KB3H8 (space group Pmn2_1); ML-r2SCAN+rVV10 and r2SCAN; band strength A of the most intense IR absorption 530 km/mol
InZn2SbO6 (space group R3); ML-r2SCAN; band strength A of the most intense IR absorption 1721 km/mol
Zn3Be10S13 (space group P63); ML-r2SCAN+rVV10 and r2SCAN; band strength A of the most intense IR absorption 3338 km/mol
Ca3S2O9 (space group P-1); ML-r2SCAN and PBEsol+U; band strength A of the most intense IR absorption 1303 km/mol
SmSiO3Cl (space group C2); ML-r2SCAN; band strength A of the most intense IR absorption 731 km/mol
Ra2AsPO7 (space group Cm); ML-r2SCAN; band strength A of the most intense IR absorption 1151 km/mol
V2ScYO8 (space group I-4m2); ML-r2SCAN; band strength A of the most intense IR absorption 5357 km/mol
Al4ZnO7 (space group C2/c); ML-r2SCAN; band strength A of the most intense IR absorption 1159 km/mol